Q: What does ML-r2SCAN+rVV10 give for a neutral Te vacancy in SnTe2 in I-42d (Te-rich)?
A: The formation enthalpy is 0.88 eV.

Q: What does ML-r2SCAN+rVV10 give for the (331) face of fcc scandium?
A: The vacuum work function is 3.40 eV.